Estimates from a network trained on simulations for known or invented materials (not calculations)

## Cs3Sc4PSO9 (P-1)
ML-DD-r²SCANH with spin-orbit coupling results
offset of the lowest direct gap above the band gap computed with DD-r²SCANH: 0.030 eV

## orthorhombic Be$_{2}$Nb$_{2}$O$_{7}$ (Cmcm)
ML-r²SCAN shifted to the HSE06 gap results
predicted energy difference ΔE (absorption onset minus band gap): 0.434 eV